These calculated values have been blurred a little, so none is exact.

For the lowest calculated energy vs. the NN pair (charge -2, separation 4.61 Å) for the (N_S–Nb_Mo) defect complex in molybdenite (MoS2) (No. 194), the approximate r²SCAN value is -0.2 eV.
Using approximate r²SCAN, we find that the interfacial segregation energy relative to bulk Al0.25Ga0.75N for Bi in place of N at the interface of Al0.25Ga0.75N on GaN(0001) (2.85×10¹⁴ per cm²) is about -0.54 eV.
We consider the interface of Si0.5Ge0.5 grown on (001) germanium (remark: the alloy is an ordered stand-in), for which the approximate HSE06 ΔEv (Si0.5Ge0.5 relative to Ge) is -0.10 eV.
If approximate r²SCAN is used for the chlorine interstitial at the interface between In0.5Al0.5As and the In0.5Ga0.5As(001) substrate (incorporated dose: 1.44x10^14 at/cm2), the resulting interfacial segregation energy relative to bulk In0.5Al0.5As is -0.10 eV.
Within the approximate r²SCAN (VASP, unrelaxed, k points: 4) approximation, the ΔΦBn for substitutional As on Si site 1 (3 Ti, 2 Ge and 1 Si neighbors) in plane 1 of the amorphous Ti0.62(Si,Ge)0.38/Si0.5Ge0.5 interface (sample 3) takes the value about -0.19 eV.
Modelling indium interstitial migration in cubic GaP (No. 216, zinc-blende, 1+ charge state) with approximate r²SCAN, one finds that the energy barrier for three-dimensional migration is about 0.70 eV.
The approximate r²SCAN functional places the segregation free energy at grain boundaries (ΔF_seg) for Ti solute in Al at 600 K at -0.6 eV.
Applied to cobalt interstitial migration in tetragonal GeO2 (No. 136, rutile, 2+ charge state, unpaired electrons: 1) (remark: By the program's test, r2SCAN's top is a crossing of two electronic states, and not a smooth saddle; If the spin changes on the way, to 3 unpaired electrons, the barrier in r2SCAN could be as low as 0.66 eV; If the spin changes on the way, to 3 unpaired electrons, the barrier in HSE06 could be as low as 0.41 eV), approximate r²SCAN gives the upper-bound migration barrier for 3D percolation as about 2.69 eV.
